Estimated by a model fitted to DFT

monoclinic HfO2 (space group P21/c), nearest-neighbor pair of an O_i interstitial and Ag substituting for Hf by ML-estimated HSE06 => binding energy (positive if they attract) (between neutral defects) 1.4 eV